ML-r2SCAN predicts that AgCu4Ga in C2/m has a Drude plasma energy (maximum over directions) of 8.34 eV.
ML-r2SCAN predicts that La6Ga3CuNi14 in I4/mmm has a Drude plasma energy (maximum over directions) of 2.40 eV.
ML-r2SCAN predicts that Co3RhAl4 in P4/mmm has a Drude plasma energy (maximum over directions) of 4.12 eV.
ML-r2SCAN predicts that Hf3Zr2Ni2 in Cmmm has a Drude plasma energy (maximum over directions) of 3.96 eV.